Learned estimates of DFT results for possibly hypothetical materials:

At the ML-r²SCAN+rVV10 level, I4/mmm In(110) on Pmmn Cu3Al(001) (remark: this method failed a lab check) shows a work of separation of 1.8 J/m².